Task: estimate the ML model of a dielectric-dependent hybrid + spin-orbit coupling result for the SrHfO3/Pb0.5Sr0.5SnO3 heterojunction, coherently strained to (001)-oriented GdScO3 (remark: this method failed a lab check).
Answer: VBO (SrHfO3 − Sr0.5Pb0.5SnO3) -0.92 eV

Task: estimate the ML model of a dielectric-dependent hybrid + spin-orbit coupling result for the PbSn0.75Hf0.25O3/BaGe0.5Sn0.5O3 heterojunction, coherently strained to (001)-oriented Sr0.5Pb0.5SnO3 (remark: this method failed a lab check).
Answer: VBO (PbHf0.25Sn0.75O3 − BaSn0.5Ge0.5O3) 0.70 eV

Q: What does an ML model of a dielectric-dependent hybrid + spin-orbit coupling give for the β-Al1.25In0.25Ga0.5O3/β-Al1.5In0.25Ga0.25O3 heterojunction, coherently strained to (001)-oriented β-Al0.25In0.25Ga1.5O3 (remark: this method failed a lab check)?
A: The VBO (β-Al1.25In0.25Ga0.5O3 − β-Al1.5In0.25Ga0.25O3) is 0.09 eV.

Q: What does an ML model of a dielectric-dependent hybrid + spin-orbit coupling give for the Sr0.5Ba0.5TiO3/PbZrO3 heterojunction, coherently strained to (001)-oriented SrTiO3 (remark: this method failed a lab check)?
A: The VBO (Ba0.5Sr0.5TiO3 − PbZrO3) is -0.61 eV.

Q: What does an ML model of a dielectric-dependent hybrid + spin-orbit coupling give for the Y0.5La0.5GaO3/LaSc0.25Al0.75O3 heterojunction, coherently strained to (001)-oriented CaTiO3 (remark: this method failed a lab check)?
A: The VBO (La0.5Y0.5GaO3 − LaAl0.75Sc0.25O3) is -0.20 eV.

Q: What does an ML model of a dielectric-dependent hybrid + spin-orbit coupling give for the SrHfO3/BaSnO3 heterojunction, coherently strained to (001)-oriented LaScO3 (remark: this method failed a lab check)?
A: The VBO (SrHfO3 − BaSnO3) is 0.09 eV.

Q: What does an ML model of a dielectric-dependent hybrid + spin-orbit coupling give for the Sr0.5Ba0.5HfO3/BaZrO3 heterojunction, coherently strained to (001)-oriented Ba0.5Pb0.5Zr0.25Sn0.75O3 (remark: this method failed a lab check)?
A: The VBO (Ba0.5Sr0.5HfO3 − BaZrO3) is -0.09 eV.

Q: What does an ML model of a dielectric-dependent hybrid + spin-orbit coupling give for the PbTiO3/Na0.5K0.5SbO3 heterojunction, coherently strained to (001)-oriented Sr0.5Ca0.5SnO3 (remark: this method failed a lab check)?
A: The VBO (PbTiO3 − K0.5Na0.5SbO3) is 1.64 eV.